# A fitted model's guesses (not first-principles results)

Within ML-DFT-r2SCAN, amorphous Si91Sc9 oxynitride with 30% N (remark: a learned potential made the glass) is found to have a formation energy per atom (ΔEf) of -2.32 eV/atom.

Si₀.₉₄Sc₀.₀₆O₁.₀₄₇N₀.₆₁₅ glass was studied in ML-DFT-r2SCAN (remark: a learned potential made the glass), where its formation energy per atom (ΔEf) equals -2.16 eV/atom.

Si₀.₅₉Ta₀.₃₄Ti₀.₀₇O₁.₈₆N₀.₂₀₇ glass was studied in ML-DFT-r2SCAN (remark: a learned potential made the glass), where its formation energy per atom (ΔEf) equals -2.71 eV/atom.

amorphous Si88Al12 oxynitride with 36% N was studied in ML-DFT-r2SCAN (remark: a learned potential made the glass), where its formation energy per atom (ΔEf) equals -2.16 eV/atom.

Si₀.₉₄Sc₀.₀₆O₁.₆₀₉N₀.₂₄ glass was studied in ML-DFT-r2SCAN (remark: a learned potential made the glass), where its formation energy per atom (ΔEf) equals -2.66 eV/atom.

Within ML-DFT-r2SCAN, 73.4SiO₂-23.4Ta₂O₅-3.2Al₂O₃ glass (mol%) (remark: a learned potential made the glass) is found to have a formation energy per atom (ΔEf) of -2.94 eV/atom.

As₂₆S₂₅Se₄₉ glass was studied in ML-r²SCAN+D3 (remark: a learned potential made the glass), where its formation energy per atom (ΔEf) equals 0.01 eV/atom.

Si₀.₅₈Ti₀.₄₂O₁.₀₆₃N₀.₆₂₄ glass was studied in ML-DFT-r2SCAN (remark: a learned potential made the glass), where its formation energy per atom (ΔEf) equals -2.18 eV/atom.

Within ML-r²SCAN+D3, Si₄₅Ge₁₄Se₄₁ glass (remark: a learned potential made the glass) is found to have a formation energy per atom (ΔEf) of -0.20 eV/atom.

Ge₂₀Sb₈Si₉Se₆₃ glass was studied in ML-r²SCAN+D3 (remark: a learned potential made the glass), where its formation energy per atom (ΔEf) equals -0.24 eV/atom.

Within ML-DFT-r2SCAN, amorphous Si47La39Al14 oxide (remark: a learned potential made the glass) is found to have a formation energy per atom (ΔEf) of -3.30 eV/atom.

amorphous As24Se31Si11S29Te5 was studied in ML-r²SCAN+D3 (remark: a learned potential made the glass), where its formation energy per atom (ΔEf) equals -0.19 eV/atom.

Within ML-r²SCAN+D3, Si₆Sb₄Se₉₀ glass (remark: a learned potential made the glass) is found to have a formation energy per atom (ΔEf) of -0.01 eV/atom.

Within ML-r²SCAN+D3, amorphous Ge13Sb14Te56S17 (remark: a learned potential made the glass) is found to have a formation energy per atom (ΔEf) of -0.03 eV/atom.

Within ML-r²SCAN+D3, Ga₁₄As₄Ge₈₂ glass (remark: a learned potential made the glass) is found to have a formation energy per atom (ΔEf) of -0.20 eV/atom.

amorphous Ga11Sb8Se53Te28 was studied in ML-r²SCAN+D3 (remark: a learned potential made the glass), where its formation energy per atom (ΔEf) equals -0.13 eV/atom.

Within ML-r²SCAN+D3, As₁₇Mg₂₄Se₅₉ glass (remark: a learned potential made the glass) is found to have a formation energy per atom (ΔEf) of -0.60 eV/atom.

amorphous Al67La18As15 oxide was studied in ML-DFT-r2SCAN (remark: a learned potential made the glass), where its formation energy per atom (ΔEf) equals -3.09 eV/atom.

amorphous Si70Al16Y14 oxide was studied in ML-DFT-r2SCAN (remark: a learned potential made the glass), where its formation energy per atom (ΔEf) equals -3.06 eV/atom.

amorphous Si43Al38La19 oxide was studied in ML-DFT-r2SCAN (remark: a learned potential made the glass), where its formation energy per atom (ΔEf) equals -3.17 eV/atom.

Within ML-DFT-r2SCAN, 55MgO-20.1Al₂O₃-14.1Ta₂O₅-10.7SiO₂ glass (mol%) (remark: a learned potential made the glass) is found to have a formation energy per atom (ΔEf) of -2.99 eV/atom.

Ge₂₄Ga₁₂S₆₄ glass was studied in ML-r²SCAN+D3 (remark: a learned potential made the glass), where its formation energy per atom (ΔEf) equals -0.39 eV/atom.

Sb₂₅Ga₉Ge₂₄Se₄₂ glass was studied in ML-r²SCAN+D3 (remark: a learned potential made the glass), where its formation energy per atom (ΔEf) equals -0.16 eV/atom.

Within ML-DFT-r2SCAN, 69.3SiO₂-18.3La₂O₃-12.4Ta₂O₅ glass (mol%) (remark: a learned potential made the glass) is found to have a formation energy per atom (ΔEf) of -3.16 eV/atom.